These calculated values have been blurred a little, so none is exact.

Approximate dielectric-dependent hybrid + SOC electron barrier from the first layer into the second for the β-(AlxGa1−x)2O3 (x = 0.125)/β-Al0.25In0.25Ga1.5O3 interface on a (−201) β-Ga2O3 substrate: about -0.02 eV.
For a system consisting of the In0.4375Al0.5625As0.375P0.625/GaAs interface on a (001) GaAs substrate, the approximate HSE06 + SOC electron barrier from the first layer into the second is -0.18 eV.
Result for In0.3125Ga0.6875P/In0.4375Al0.5625P on GaAs(001), approximate HSE06 + SOC level, electron barrier from the first layer into the second: about -0.18 eV.
For the KTaxNb1−xO3 (x = 0.5)/SrHfxTi1−xO3 (x = 0.25) interface on a (001) SrHf0.25Ti0.75O3 substrate (remark: this method failed a lab check: barrier for electrons), we find the approximate dielectric-dependent hybrid + SOC electron barrier from the first layer into the second to be about 0.4 eV.
In the case of the AlP/GaP interface on a (001) Al0.375Ga0.625P substrate, the electron barrier from the first layer into the second from approximate HSE06 + SOC is 0.4 eV.
The table lists the approximate HSE06 + SOC electron barrier from the first layer into the second for the AlP/AlxGa1−xP (x = 0.125) interface on a (001) GaP substrate as 0.44 eV.
The approximate HSE06 + SOC number for the electron barrier from the first layer into the second of In0.1875Ga0.8125As0.5625P0.4375/In0.4375Al0.5625As0.375P0.625 on GaAs(001) is 0.36 eV.
The predicted electron barrier from the first layer into the second for the β-Al0.75In0.5Ga0.75O3/β-(InxGa1−x)2O3 (x = 0.125) interface on a (001) β-Ga2O3 substrate, using approximate dielectric-dependent hybrid + SOC, is about -0.18 eV.
We report the approximate HSE06 + SOC electron barrier from the first layer into the second for MgTe/Zn0.5Cd0.5Te on CdTe(001) as about -0.77 eV.
